Rough figures, taken from calculations and perturbed at random.

Question: For the Σ5(310) grain boundary of Mo doped interstitially with C at site 1, what is the grain boundary segregation energy per defect in approximate r2SCAN (Ansatz, on a learned potential's structure, coarse mesh)? Answer: about -2.2 eV.
The table lists the approximate r2SCAN+rVV10 with HSE06 band edges valence band offset (bottom layer relative to the top layer) for a PbO/CH van der Waals heterostructure (remark: this method failed a lab check: barrier for holes) as -0.23 eV.
With the approximate r2SCAN+rVV10 with HSE06 band edges functional, the conduction band offset (film relative to the substrate) for an orthorhombic MgSiN₂(100)/cubic Ge(100) junction works out to 2.50 eV.
The approximate r2SCAN data give the upper limit of the migration energy for three-dimensional diffusion for potassium interstitial migration in ordered ferroelectric Hf₀.₅Zr₀.₅O₂ (Pc, charge state +1) as 2.3 eV.
The approximate r2SCAN result for the (0/1+) level relative to the valence band maximum of the nitrogen–vacancy centre (VC–NC) in cubic diamond (carbon) is about 0.44 eV.
The conduction band offset (film relative to the substrate) that approximate r2SCAN+rVV10 with HSE06 band edges assigns to I-42m Cu2ZnGeSe4(001) on Pnma Sb2S3(100) is -0.21 eV.
Evaluating the segregation energy from bulk GaAs for Li in an interfacial interstitial site of the GaAs/Ge(110) heterostructure (1.46×10¹⁴ cm⁻²) with approximate HSE06 gives about -0.07 eV.
In approximate r2SCAN+rVV10 with HSE06 band edges, the conduction band offset (film relative to the substrate) associated with P-3m1 CaCd2Sb2(0001) on R-3m RbTbS2(0001) (remark: 4f levels left out) is about -2.93 eV.
For the ΔE_v (hole barrier) for 4H-SiC covered by amorphous La₀.₇Ga₀.₃O₁.₅ (remark: a learned potential made the glass), the approximate r2SCAN with hybrid band edges value is 1.7 eV.
The approximate r2SCAN value of the grain boundary segregation energy for the lowest-energy site for S solute in Rh at 850 K is -2.0 eV.
Approximate HSE06 | the Fe-for-Al or Fe-for-Ga substitution at the heterointerface of AlN on (0001)-oriented GaN (2.85×10¹⁴ cm⁻²) | segregation energy from bulk AlN | 0.0 eV
